ML-DFT-r2SCAN predicts that a (010)-oriented Al₆As₃In₅S₉Se₃ surface (Cm) has an ionization energy of 6.00 eV.

ML-DFT-r2SCAN gives a (101)-oriented MgS₄Zn₃ surface (I4/mmm) an ionization energy of 5.76 eV.

ML-DFT-r2SCAN predicts that a (101̄0)-oriented Br₃LiPb₃S₄Si surface (P6₃) has an ionization energy of 6.16 eV.

ML-DFT-r2SCAN gives a (001)-oriented As₃Cd₄Rb surface (P4/mmm) an ionization energy of 2.22 eV.

ML-DFT-r2SCAN gives a (201̄)-oriented CsGaO₄Ti surface (Cm) an ionization energy of 5.35 eV.

ML-r²SCAN+rVV10 predicts that a (100)-oriented AlCa₃N₃ surface (P2₁/c) has an ionization energy of 2.31 eV.

ML-DFT-r2SCAN gives a (211)-oriented Ag₂KPS₄ surface (I4̄2m) an ionization energy of 4.87 eV.

ML-DFT-r2SCAN predicts that a (111̄)-oriented AsGaS₃ surface (Cc) has an ionization energy of 6.01 eV.

ML-r²SCAN+D4 gives the (001) face of CrSeBr (chromium selenide bromide) (Pmmn) an ionization energy of 6.15 eV.

ML-DFT-r2SCAN gives a (010)-oriented AsCr₂GdO₆ surface (Pc) an ionization energy of 5.02 eV.

ML-r²SCAN+rVV10 gives a (100)-oriented BiCsIn₄S₆Se₂ surface (Fd3̄m) an ionization energy of 5.39 eV.

ML-DFT-r2SCAN gives a (010)-oriented InS₆Y₃ surface (Cmc2₁) an ionization energy of 6.31 eV.

ML-r²SCAN+rVV10 predicts that the (100) surface of CuP2 (P21/c) has an ionization energy of 4.19 eV.

ML-DFT-r2SCAN predicts that the (001) face of Tm₃Al₅O₁₂ (TmAG) (Pmna) (remark: 4f levels left out) has an ionization energy of 6.16 eV.

ML-DFT-r2SCAN gives a (001)-oriented AlNaSe₂ surface (C2/c) an ionization energy of 5.68 eV.

ML-DFT-r2SCAN predicts that the (001) surface of Ba3Zn6PdIO14 (P1) has an ionization energy of 4.50 eV.

ML-r²SCAN+U predicts that the (110) surface of LiMnInO4 (Imma) has an ionization energy of 5.96 eV.

ML-DFT-r2SCAN gives a (011̄5)-oriented Li₄P₂Ra surface (R3̄m) an ionization energy of 3.15 eV.

ML-DFT-r2SCAN predicts that a (0001)-oriented F₂Sr₂Te surface (P3̄m1) has an ionization energy of 3.85 eV.

ML-DFT-r2SCAN gives a (010)-oriented BiFeK₂O₄ surface (Pcca) an ionization energy of 3.62 eV.

ML-DFT-r2SCAN gives a (101)-oriented Li₄Mo₄O₁₆Th surface (I4₁/a) an ionization energy of 7.61 eV.

ML-DFT-r2SCAN predicts that the (100) surface of Ca2Ga2S5 (Pbca) has an ionization energy of 5.63 eV.

ML-DFT-r2SCAN predicts that a (100)-oriented O₅Sr₃V surface (P42₁2) has an ionization energy of 1.98 eV.

ML-DFT-r2SCAN predicts that a (001)-oriented Al₂MgO₆Ti surface (C2/c) has an ionization energy of 7.05 eV.

ML-r²SCAN+rVV10 gives a (114)-oriented AlIn₃P₄ surface (P4̄m2) an ionization energy of 5.56 eV.

ML-DFT-r2SCAN gives a (101̄1)-oriented HgNiO₂ surface (P6₃/mmc) an ionization energy of 5.10 eV.

ML-DFT-r2SCAN gives a (210)-oriented Cl₆CsGe₂Na surface (Pa3̄) an ionization energy of 6.39 eV.

ML-r²SCAN+rVV10 gives the (100) surface of MgBeSn2P4 (I-42m) an ionization energy of 5.33 eV.

ML-r²SCAN+rVV10 predicts that the (001) surface of KGe3AsP2 (C2/m) has an ionization energy of 3.19 eV.

ML-r²SCAN+rVV10 gives the (101̄0) face of CdS (cadmium sulphide) (P6₃mc) an ionization energy of 6.15 eV.

ML-DFT-r2SCAN gives a (001)-oriented F₆KRb₂Sc surface (P2₁/c) an ionization energy of 7.01 eV.

ML-DFT-r2SCAN gives a (110)-oriented Cl₆Cs₂GdRb surface (Fm3̄m) an ionization energy of 6.79 eV.